Estimates for ideal, clean interfaces

ML-predicted r2SCAN+rVV10 predicts that Pm-3m TmAu(110) on Cmc21 Sr2Nb2O7(010) (remark: this method failed a lab check: work of separation) has an interfacial work of separation of 1.54 J/m^2. ML-predicted r2SCAN+rVV10 gives hexagonal Co (0001) on α2-Ti3Al (0001) an interfacial work of separation of 4.78 J/m^2.